orthorhombic TaCrSi (Amm2) by ML-DFT (r2SCAN) -> B/G ratio 1.5
Sr5OSe4 (I4) by ML-r2SCAN+rVV10 -> B/G ratio 1.5
tetragonal ThMn₁₂ (I4̄m2) by ML-DFT (r2SCAN) -> B/G ratio 1.13
cubic Mg₅ZnS₈ (F4̄3m) by ML-DFT (r2SCAN) -> B/G ratio 2.9